Estimates, from a fitted model

Table. ML-estimated band gap [electronvolts].
ZnV₄S₈ = 0.44
V₂InBiO₈ = 2.36
K₀.₄Rb₃.₆Ta₃Te₁₆ [C2/c, No. 15] = 0.87
CoRuO₃ = 0.63
Li₁₀In₆Ge₃Te₂Se₁₈ = 2.05
La₀.₃Nd₀.₇SeScO₂ = 2.93
Sn0.25Si0.75N2 = 4.13
TbNa0.4Rb0.6Se2 = 2.82
CsHfCuS₃ = 1.62
SnTiS3 = 0.80
Ba2TeS = 3.30
NdSc₃(BO₃)₄ = 6.09
Al₀.₇In₀.₃As = 2.02
LiV2TlTe4 [I-42d] = 0.31
Pt(IO₃)₂ = 2.01
Mg₀.₄₄Sr₀.₅₆Se = 3.53